ML-DFT-r2SCAN gives Ba1 Cl1 O2 Sb1 in Cmcm a mean atomic volume of 21.1 Å3/atom.
ML-r2SCAN+rVV10 predicts that Te5 Zr6 in Amm2 has a mean atomic volume of 24.2 Å3/atom.
ML-DFT-r2SCAN gives Ca3 F16 Mn2 Pb1 Zn6 in C2/m a mean atomic volume of 13.7 Å3/atom.
ML-DFT-r2SCAN gives Ga5 In1 Si1 in P4/mmm a mean atomic volume of 19.8 Å3/atom.
ML-DFT-r2SCAN predicts that Ir1 Si1 Zn1 in P-6m2 has a mean atomic volume of 14.8 Å3/atom.
ML-r2SCAN+rVV10 gives Bi4 In1 Pu2 in I4/mmm a mean atomic volume of 30.6 Å3/atom.
ML-DFT-r2SCAN predicts that Ag2 Hf1 O5 Zr1 in P-1 has a mean atomic volume of 13.8 Å3/atom.
ML-r2SCAN+rVV10 gives Rb2USn2S6 in C2/m a mean atomic volume of 29.5 Å3/atom.
ML-r2SCAN+rVV10 predicts that Ba3CeScS6 in R-3c has a mean atomic volume of 26.7 Å3/atom.
ML-r2SCANh predicts that Ba1 Pd1 S2 in Cmcm has a mean atomic volume of 25.7 Å3/atom.
ML-r2SCAN+U predicts that O24 Sb6 Ta5 Te1 in R3 has a mean atomic volume of 13.9 Å3/atom.
ML-DFT-r2SCAN gives Mn4Pd3Zr in Pmma a mean atomic volume of 15.8 Å3/atom.